KCaNpBr6 (space group P-31c)
functional: ML-HSE
estimated E_gap: 3.9 eV

triclinic potassium copper oxide (KCu3O4) (space group P-1)
functional: ML-HSE
estimated E_gap: 1.9 eV

rhombohedral cesium platinum arsenide (Cs2PtAs2) (space group R-3c)
functional: ML-DD-RSH-CAM with spin-orbit coupling
estimated E_gap: 1.7 eV

monoclinic KZrF5·H2O (space group P21/c)
functional: ML-HSE
estimated E_gap: 8.5 eV

Rb12Ca3La2Th4U9O47 (space group P-1)
functional: ML-GW (G0W0@r2SCAN)
estimated E_gap: 4.3 eV

tetragonal MgCs2GeS4 (space group P42/nnm)
functional: ML-HSE06+D3
estimated E_gap: 3.6 eV

tetragonal Rb3Li8InGe6Mo4O31 (space group P-4m2)
functional: ML-HSE
estimated E_gap: 4.9 eV

monoclinic calcium magnesium ruthenium oxide (Ca2MgRuO6) (space group C2/m)
functional: ML-HSE
estimated E_gap: 0.1 eV

Mg9In2Hg7Se16O3 (space group Pm)
functional: ML-G0W0 with spin-orbit coupling
estimated E_gap: 1.5 eV

monoclinic Ga6B2As17O15 (space group Pm)
functional: ML-HSE
estimated E_gap: 0.3 eV

trigonal CuCoFe4Sr2Ge5 (space group P-3m1)
functional: ML-HSE
estimated E_gap: 0.0 eV

hexagonal calcium zinc antimonide (CaZn3Sb3) (space group P63/m)
functional: ML-HSE
estimated E_gap: 0.0 eV

orthorhombic niobium oxide (Nb2O5) (space group Pccn)
functional: ML-HSE
estimated E_gap: 3.7 eV

orthorhombic zirconium nickel phosphide (ZrNi5P2) (space group Immm)
functional: ML-HSE
estimated E_gap: 0.0 eV

orthorhombic barium vanadium fluoride (BaVF) (space group Cmce)
functional: ML-HSE
estimated E_gap: 0.0 eV

RbGaI4 (space group P21/c)
functional: ML-HSE
estimated E_gap: 3.5 eV